{"compound": "Cu2AlPd6", "space_group": "Pbam", "method": "ML-HSE06", "predicted E_gap [eV]": 0.00}
{"compound": "Rb2Cd3Br8", "space_group": "C2/m", "method": "ML-r2SCAN+rVV10", "hole effective mass [m_e]": 5.3}
{"compound": "NdCoGe3", "space_group": "I4mm", "method": "ML-r²SCAN", "G-modulus [GPa]": 57}
{"compound": "Fm-3m SnTe(111) on P63/mmc Li3P(0001)", "method": "ML-r2SCAN+rVV10", "remark": "this method failed a lab check", "separation work [J/m2]": 0.74}
{"compound": "As12Ge29Sb11Te48 glass", "method": "ML-r2SCAN+rVV10", "remark": "a learned potential made the glass", "energy of formation ΔE_f [eV per atom]": 0.06}
{"compound": "TlCr15P10", "space_group": "Fm-3m", "method": "ML-r2SCAN+rVV10", "bulk modulus [GPa]": 92}
{"compound": "Zn2BiVO6", "space_group": "P2_1/m", "method": "ML-r2SCAN+U", "hole effective mass [m_e]": 3.03}
{"compound": "CaMg6Ni6", "space_group": "Immm", "method": "ML-r²SCAN", "plasma energy ħω_p [eV]": 3.89}
{"compound": "SrInAsTe", "space_group": "Cmc21", "method": "ML-r²SCAN", "electronic dielectric constant": 8.6}
{"compound": "CuGaTeS", "space_group": "Cc", "system": "N incorporated on the Te sublattice (NTe)", "method": "ML-HSE06", "remark": "further charges may be stable", "acceptor ionization energy (0/-) [eV]": 0.03}
{"compound": "ordered Si2.25Ge0.75N4", "space_group": "P3_1", "method": "ML-r²SCAN", "remark": "without LO-TO splitting", "highest-frequency Γ mode without LO–TO splitting [cm-1]": 1126}
{"compound": "WSi2(110) (I4/mmm)/CuPN2(101) (I-42d)", "method": "ML-r2SCAN+rVV10", "remark": "this method failed a lab check", "separation work [J/m2]": 2.62}
{"compound": "SiMgZnOxNy glass (Si:Mg:Zn = 48:30:22, O:N = 82:18)", "method": "ML-r2SCAN with HSE06's shift", "remark": "a learned potential made the glass; this method failed a lab check", "predicted optical band gap (Tauc) [eV]": 4.38}
{"compound": "Na3LiSbP3O8", "space_group": "Pm", "method": "ML-HSE06", "predicted E_gap [eV]": 2.64}
{"compound": "Ba5Au5Zn2", "space_group": "C2/m", "system": "(100) surface", "method": "ML-r²SCAN", "ΔE_S* (r2SCAN) [eV]": -2.68}
{"compound": "a-Dy2Zr2O7 deposited on Si", "method": "ML-r2SCAN with hybrid band edges", "remark": "a learned potential made the glass; this method failed a lab check; 4f levels left out", "CBO (insulator relative to the semiconductor) [eV]": 1.48}